Estimates, from a fitted model

ML-estimated band gap [electron-volts]
Mg4 Rb1 Sb3, 1.02
I1 S2 Ta1, 1.30
O<sub>4</sub>S<sub>0.54</sub>SrW<sub>0.46</sub>, 4.50
SSb0.007Sr0.993, 4.25
SnS0.8Se1.2, 1.51
Ba<sub>0.73</sub>Hg<sub>0.27</sub>Te, 1.71
HgAg<sub>2</sub>Sn<sub>0.1</sub>Ge<sub>0.9</sub>S<sub>4</sub>, 1.76
Ca1 La2 O4, 5.19